Q: What does ML-r2SCAN+rVV10 give for the (110) surface plane of umangite (Cu3Se2)?
A: The surface energy is 0.55 J/m2.

Task: estimate the ML-r²SCAN result for Br in Cu at 500 K.
Answer: free energy of segregation to grain boundaries -1.15 eV

Task: estimate the ML-r²SCAN result for Cu1 Ge1 Y2 Zn1 (#5).
Answer: plasma frequency 2.81 eV

Task: estimate the ML-r²SCAN result for Be1 F8 Na6 (#225).
Answer: formation energy -3.07 eV/atom

Q: What does ML-HSE give for Ba2 Mo1 O6 Sr1 (#87)?
A: The electronic permittivity is 4.15.

Q: What does ML-r2SCAN+rVV10 with HSE06 band edges give for interstitial Tl in Tl3CS3 (P21/m) (remark: further charges may be stable)?
A: The transition level above valence band (+1/0) is 1.24 eV.

Task: estimate the ML-HSE result for Au1 La1 Se1 Sr1 Te2 (#63).
Answer: predicted band gap 1.50 eV

Task: estimate the ML model of a learned potential result for amorphous As41Si7Sb52.
Answer: density 5.40 g/cm³

Task: estimate the ML-r²SCAN result for Al3 Cr2 Li2 Ti3 Y2 (#123).
Answer: shear modulus 41.5 GPa

Task: estimate the ML-r²SCAN result for the (013) surface plane of Li3 Mg2 Nb1 O6 (#70) (from the bulk band edges).
Answer: ionization potential 6.25 eV

Q: What does ML-G0W0 with spin-orbit coupling give for orthorhombic perovskite NaPaO3?
A: The predicted band gap is 5.49 eV.

Task: estimate the ML-r2SCAN+rVV10 result for the (11-20) surface plane of Ga3 Ge5 Li3 (#160).
Answer: work function 4.13 eV

Q: What does ML-r2SCAN+rVV10 with HSE06 band edges give for Pm-3m Mg3NF3(100) on P63mc ZnO(10-10)?
A: The valence offset (film less substrate) is 0.00 eV.

Task: estimate the ML-r²SCAN result for In1 Mg1 Pd6 (#187).
Answer: predicted band gap 0.00 eV

Q: What does ML-r²SCAN give for O2 Ta3 (#123)?
A: The formation energy is -1.65 eV/atom.

Q: What does ML-r²SCAN give for Al2 N3 Nb3 O14 P2 Sr3 (#2) (T = 300 K)?
A: The isotopically pure lattice thermal conductivity is 2.65 W/(m K).

Task: estimate the ML-BEEF-vdW, on RPBE's structures result for the (001) surface plane of Au1 Mg4 Pb1 (#125).
Answer: adsorption energy of H by BEEF-vdW -0.01 eV

Q: What does ML-r2SCAN+rVV10 give for Mo7 Os3 Se48 W14 (#129)?
A: The formation energy is -0.53 eV/atom.

Q: What does ML-r²SCAN give for aluminum containing dissolved palladium at 850 kelvin?
A: The free energy of segregation to grain boundaries is -0.37 eV.

Task: estimate the ML-HSE06 + spin-orbit coupling result for the interface of Zn0.375Cd0.3125Mg0.3125Se with In0.375Al0.25Ga0.375As, (001) orientation, at the in-plane lattice constant of InP (remark: this method failed a lab check).
Answer: hole barrier from the first layer into the second -1.04 eV

Q: What does ML-r2SCAN with HSE06 band edges give for Ho on Mg's site in MgSn(BO3)2 (R-3) (in the growth that favours it most) (remark: further charges may be stable)?
A: The formation energy with Fermi level in mid gap is 0.23 eV.

Q: What does ML-r2SCAN+rVV10 give for BaAg5(0001) [P6/mmm] covered by CuSe2(101) [Pnnm] (remark: this method failed a lab check)?
A: The work of separation is 1.75 J/m².

Q: What does ML-r2SCAN+rVV10 give for Co2 N1 (#123)?
A: The formation energy is 0.19 eV/atom.

Q: What does ML-r²SCAN give for the (10-17) surface plane of Ag2 As1 Nb1 S6 (#146)?
A: The surface energy is 0.19 J/m2.

Task: estimate the ML-r²SCAN result for Ca7 Na14 O35 P3 (#2).
Answer: electron effective mass 16.5 m_e

Q: What does ML-r²SCAN give for amorphous Zr86Co14 (remark: a learned potential made the glass)?
A: The density is 6.77 g/cm³.

Q: What does ML-r2SCAN+rVV10 give for amorphous (In2O3)0.472(SiO2)0.374(Ga2O3)0.154 (remark: a learned potential made the glass)?
A: The density is 5.54 g/cm³.

Task: estimate the ML-r2SCAN with HSE06 band edges result for Nb2AlC/InGaAs2(001) (remark: this method failed a lab check).
Answer: electron barrier -0.22 eV

Q: What does ML-r²SCAN give for Al2 Am1 Ba2 Cr1 O8 (#14)?
A: The formation energy is -3.12 eV/atom.

Task: estimate the ML-DD-RSH-CAM result for N substituting for O in Ba3 Hf1 O8 Ra3 (#160) (remark: further charges may be stable).
Answer: transition level above valence band (0/-1) 3.11 eV

Task: estimate the ML-r2SCAN+rVV10 with HSE06 band edges result for a film of HfW2(111) [Fd-3m] on InGaAs2(100) [P-4m2] [zincblende (110)] (remark: this method failed a lab check).
Answer: electron barrier -0.08 eV

Task: estimate the ML-DD-RSH-CAM result for Li substituting for Mg in ordered Mg0.5Cd0.5Te0.5Se0.5 (#160) (remark: further charges may be stable).
Answer: transition level above valence band (0/-1) 0.10 eV